A fitted model's guesses for known or invented materials

LuZr3ZnGa2Ru4 (space group No. 123) was studied in ML-DFT (r2SCAN), where its shear modulus equals 75 GPa.